Mn₆Zn₃Bi₁₄As₂O₈ (I4₁/amd, tetragonal) was studied in ML-r2SCAN meta-GGA, where its energy advantage of parallel spin alignment over the best alternative arrangement equals -28 meV per magnetic atom.
Within ML-r2SCAN meta-GGA, KBaH₃ (P6₃/mmc, hexagonal) is found to have a maximum phonon frequency of 1088 cm⁻¹.
Within ML-r2SCAN meta-GGA, AlHfF₇ (P-1, triclinic) is found to have a Debye temp. (from avg. phonon frequency) of 639 K.
Tb₃GaN (Pm-3m, cubic) was studied in ML-r2SCAN meta-GGA, where its vibrational free energy at 100 K equals 26.4 meV per atom.